Approximate values: calculated results with some random noise added.

Q: What is the approximate r²SCAN (Ansatz, on VASP's structure) segregation energy from the bulk for B for Si in plane 2 (site 1, with 1 Ge and 3 Si as neighbours) at a contact of amorphous Ti0.50(Si,Ge)0.50 on Si0.5Ge0.5, sample 13? A: -0.18 eV.
In the case of the C dopant occupying void site 1, surrounded by 3 Ti and 1 Ge atoms, in the film of amorphous-Ti0.50Ge0.50-on-Ge contact sample 2, the segregation energy from the bulk from approximate HSE06 + spin-orbit coupling is -0.70 eV.
Applied to As_Si at the a-Ti0.50Si0.50/Si contact (plane 5, site 1, 4 Si neighbours, sample 1), approximate r²SCAN (VASP, relaxed) gives the segregation energy from the bulk as -0.3 eV.
Based on approximate r²SCAN (VASP, relaxed, spin orbit: False), the segregation energy from the bulk for a substitutional indium impurity at the amorphous-Ti0.50Si0.50-on-Si contact (sample 25, atomic plane 1, Si site 2, first shell of 1 Ti and 3 Si) is estimated at about -2.22 eV.
Applied to substitutional B on Ge site 5 in plane 1 of the Si0.5Ge0.5/amorphous Ti0.50(Si,Ge)0.50 interface (4 Ti and 2 Ge neighbors, wide sample 9), approximate r²SCAN (VASP, relaxed, force limit: 0.01, k points: 3) gives the segregation energy from the bulk as 0.26 eV.
Our approximate r²SCAN (VASP, relaxed) estimate of the segregation energy from the bulk for C for Si in the film (site 6, with 6 Ti, 1 Ge and 1 Si as neighbours) at a contact of amorphous Ti0.33(Si,Ge)0.67 on Si0.5Ge0.5, sample 2 is -0.6 eV.
For Sn_Si at the a-Mo0.33Si0.67/Si contact (plane 4, site 1, 4 Si neighbours, sample 2), approximate r²SCAN (VASP, relaxed) gives the segregation energy from the bulk as about -0.30 eV.
At the approximate HSE06 + spin-orbit coupling level, the segregation energy from the bulk for substitutional Se on Si site 4 (4 Si neighbours) in plane 5 of the a-Ti0.50(Si,Ge)0.50/Si0.5Ge0.5 interface (wide sample 5) is about -0.36 eV.
Turning to B for Si in plane 1 (site 2, with 1 Ni and 3 Si as neighbours) at a contact of amorphous Ni0.50Si0.50 on Si, sample 3, the approximate HSE06 + spin-orbit coupling segregation energy from the bulk amounts to about -0.06 eV.
Entry for P_Si at the a-Ti0.50Si0.50/Si contact (plane 3, site 4, 4 Si neighbours, sample 14): approximate r²SCAN (VASP, relaxed) segregation energy from the bulk = about -0.9 eV.
